# Predictions of a model fitted to DFT for known or invented materials (not simulated directly)

| Formula | Space group | Method | Birefringence |
|---|---|---|---|
| Ba6CdTe3O17 | No. 33 | ML-HSE06 | 0.029 |